{"formula": "largely disordered Pb3W on amorphous Al2O3 with 2 O/nm² between them", "xc": "ML-DFT (r2SCAN)", "remark": "a learned potential made the glass", "unrelaxed work of adhesion [J m⁻²]": 1.15}
{"formula": "Li4NiSn4O12", "sg": "P21", "xc": "ML-r²SCAN+D4", "remark": "without LO-TO splitting", "highest-frequency Γ mode without LO–TO splitting [cm⁻¹]": 719}
{"formula": "amorphous Co72Ca14Ag14", "xc": "ML-DFT (r2SCAN)", "remark": "a learned potential made the glass", "dens. [g/cm3]": 7.16}
{"formula": "Al0.125Ga0.875As0.5P0.5/In0.25Ga0.75As0.25P0.25Sb0.5 heterojunction, coherently strained to (001)-oriented GaAs", "xc": "ML-HSE06 with spin–orbit coupling", "remark": "this method failed a lab check", "valence-band offset (first layer minus the second layer) [eV]": -0.87}
{"formula": "Ba3ReAs5Pd18", "sg": "R32", "xc": "ML-r²SCAN+U+rVV10", "B_0 [GPa]": 119}
{"formula": "non-crystalline Hf9.9P8.9Ta6.7Al6.4O68.2", "xc": "ML-DFT (r2SCAN)", "remark": "a learned potential made the glass", "static dielectric constant ε_0": 10.1}
{"formula": "K3SrAc2O9", "sg": "P-3m1", "xc": "ML-hybrid DFT (HSE06)", "predicted bandgap energy [eV]": 0.00}
{"formula": "PtSi in contact with InAlP2(001)", "xc": "ML-DFT (r2SCAN)", "γ_int [J m⁻²]": 0.70}
{"formula": "Fm-3m InTe(111) on F-43m SiC(110)", "xc": "ML-r²SCAN+rVV10 with HSE06 band edges", "remark": "this method failed a lab check", "electron Schottky barrier [eV]": 0.61}
{"formula": "PbCuAsO4", "sg": "P-1", "xc": "ML-r²SCANh", "static dielectric constant κ": 11.7}
{"formula": "cubic Cu3TaS4(110)/rhombohedral AlF3(01-12)", "xc": "ML-r²SCAN+rVV10 with HSE06 band edges", "valence-band offset (film minus the substrate) [eV]": 6.78}
{"formula": "non-crystalline Mg–Si–O–N (30.9 at.% Mg, 13.9 at.% Si, 48.6 at.% O and 6.6 at.% N)", "xc": "an ML model of a learned potential", "dens. [g/cm3]": 2.83}
{"formula": "Dy2ScSO10", "sg": "Pmn21", "xc": "ML-HSE06, on the structure from r²SCAN+rVV10", "high-frequency dielectric constant ε_∞": 3.46}
{"formula": "Ni3Au on top of HfSiO4", "xc": "ML-DFT (r2SCAN)", "remark": "a learned potential made the glass; this method failed a lab check", "WF_eff [eV]": 4.68}
{"formula": "non-crystalline Al20Pb12.7Zr8.2O59.1", "xc": "ML-r²SCAN+rVV10", "remark": "a learned potential made the glass", "dens. [g/cm3]": 5.56}
{"formula": "Sr7YF17(3 3 1) slab", "sg": "F-43m", "xc": "ML-DFT (r2SCAN)", "surface formation energy [J m⁻²]": 0.61}
{"formula": "amorphous Si62B25Y13 oxide", "xc": "ML-r²SCAN+rVV10", "remark": "a learned potential made the glass", "dens. [g/cm3]": 2.57}
{"formula": "LaTiGe3(11-22) slab", "sg": "P63/mmc", "xc": "ML-DFT (r2SCAN)", "E_vac − E_F [eV]": 3.91}
{"formula": "Ba2CuSi2O7", "sg": "P-421m", "xc": "ML-DFT (r2SCAN)", "hole effective mass [m0]": 9.9}
{"formula": "TiMn", "sg": "Pm-3m", "xc": "ML-DFT (r2SCAN)", "unscreened plasma frequency [eV]": 5.63}
{"formula": "lutetium orthotantalate(1 1 -1) slab", "sg": "C2/c", "case": "from the bulk band edges", "xc": "ML-DFT (r2SCAN)", "valence band maximum below the vacuum level [eV]": 5.91}
{"formula": "NdWO4F", "sg": "P21/c", "case": "(102) surface, from the bulk band edges", "xc": "ML-hybrid DFT (HSE06)", "remark": "4f levels left out", "valence band maximum below the vacuum level [eV]": 8.80}
{"formula": "zinc orthosilicate-II", "case": "Cl at the O position", "xc": "ML-hybrid DFT (HSE06)", "remark": "further charges may be stable", "transition level ε(0/−1) measured from the VBM [eV]": 4.81}
{"formula": "Na(110) on rutile-type MgF2(100)", "xc": "ML-r²SCAN+rVV10", "remark": "this method failed a lab check", "interface separation energy [J m⁻²]": 0.28}
{"formula": "NaF", "sg": "P63/mmc", "xc": "ML-DFT (r2SCAN)", "remark": "without LO-TO splitting", "highest-frequency Γ mode without LO–TO splitting [cm⁻¹]": 342}
{"formula": "SbHf on top of Al2O3", "xc": "ML-DFT (r2SCAN)", "remark": "a learned potential made the glass", "unrelaxed work of adhesion [J m⁻²]": 0.93}
{"formula": "bilayer of LiI", "xc": "ML-r²SCAN+rVV10", "remark": "this method failed a lab check", "separation energy per unit area [J m⁻²]": 0.187}
{"formula": "YTaNb2O6", "sg": "Cmcm", "case": "Nb interstitial", "xc": "ML-hybrid DFT (HSE06)", "remark": "further charges may be stable", "transition level ε(+1/0) measured from the VBM [eV]": 1.08}
{"formula": "Si2Ta2O9/Ga2AsP interface", "xc": "ML-r²SCAN with hybrid band edges", "remark": "a learned potential made the glass; this method failed a lab check", "ΔE_c (insulator relative to the semiconductor) [eV]": 1.22}
{"formula": "non-crystalline AsTe (atomic ratio As:Te = 41:59)", "xc": "ML-r²SCAN+D3", "remark": "a learned potential made the glass", "energy of formation [eV/atom]": 0.12}
{"formula": "BeZrO3/4H-SiC interface", "xc": "ML-r²SCAN with hybrid band edges", "remark": "a learned potential made the glass; this method failed a lab check", "ΔE_c (insulator relative to the semiconductor) [eV]": 0.76}
{"formula": "Ag3PdGaO4", "sg": "P4/nmm", "case": "Ag–Pd antisite pair, charge: 0", "xc": "ML-DFT (r2SCAN)", "E_f (close antisite pair) [eV]": 1.00}